Surrogate-model predictions for possibly hypothetical materials (not calculations).

MgGaH5 in #14 | ML-r2SCAN | G-modulus 14.8 GPa